Machine-learning estimates

Task: estimate the ML-r²SCAN result for Zn2NiAsIr12 [P63mc].
Answer: predicted band gap 0.0 eV

Task: estimate the ML-r²SCAN result for AlYLa2N [P4/mmm].
Answer: plasma frequency 3.2 eV

Q: What does ML-r²SCAN give for 6H-SiC(0001) with a TiCu overlayer?
A: The interface energy is 1.1 J/m².

Q: What does ML-RPBE give for MnGa2P (110) [Fm-3m]?
A: The adsorption energy of N by RPBE is 0.2 eV.

Task: estimate the ML-r2SCAN+rVV10 result for glassy Zr0.53H0.3Cu0.17 (ρ = 2.089 g/cm³) (remark: a learned potential made the glass).
Answer: formation energy -0.3 eV/atom

Q: What does ML-DD-RSH-CAM give for N vacancy in Be2CoBN3 [P21/m] (remark: further charges may be stable)?
A: The transition level above valence band (+1/0) is 2.2 eV.

Task: estimate the ML-r2SCAN+rVV10 result for Cu2Y5Te2 (100) [Cmce].
Answer: surface energy 0.6 J/m2

Q: What does ML-r2SCAN+U and HSE06 give for Ca2Mg3Ti2NbO13 [I41/acd]?
A: The static dielectric constant is 15.

Q: What does an ML model of the study of adsorption in HSE06+D4 (starting from r2SCAN's structures) give for the (201) surface of UNi2BRuC [Pm]?
A: The adsorption energy of H by HSE06+D4 is -1.0 eV.

Q: What does ML-r²SCAN give for SrCa2TeO6 (20-1) [C2/m] (from the bulk band edges)?
A: The ionization energy is 4.3 eV.

Q: What does ML-HSE06 with spin–orbit coupling give for the In0.4375Ga0.5625As0.1875P0.8125/InAs1−xPx (x = 0.8125) heterojunction, (001) orientation, at the in-plane lattice constant of GaAs (remark: this method failed a lab check)?
A: The electron barrier from the first layer into the second is -0.3 eV.

Q: What does ML-r²SCAN give for a neutral Ta vacancy (V_Ta) in Ga8Ta4SiB3 [P4/mmm] (Ta-rich limit)?
A: The formation energy is 1.3 eV.

Q: What does ML-r2SCAN+rVV10 with HSE06 band edges give for Pm-3m ThRh3(110) on P-6m2 InSe(0001), fit 2 (remark: this method failed a lab check)?
A: The electron barrier is 0.4 eV.

Task: estimate the ML-r2SCAN with HSE06 band edges result for a Ce dopant on an In site (Ce_In) in ordered In1.5Ga0.5O3 [R-3] (remark: further charges may be stable).
Answer: transition level above valence band (+1/0) 2.4 eV

Task: estimate the ML-HSE06 with spin–orbit coupling result for the Al0.875Ga0.125As0.6875P0.3125/In0.1875Al0.8125As0.4375P0.5625 heterojunction, (001) orientation, at the in-plane lattice constant of GaAs (remark: this method failed a lab check).
Answer: hole barrier from the first layer into the second 0.1 eV

Q: What does ML-r²SCAN give for the (114) surface of ZrSnO4 [I41md] (from the bulk band edges)?
A: The ionization energy is 7.7 eV.